Estimates for ideal, clean interfaces

At the ML-estimated r2SCAN+rVV10 level, the Tb (10-11)/TiH2 (101) interface shows a separation work of 2.25 J m⁻².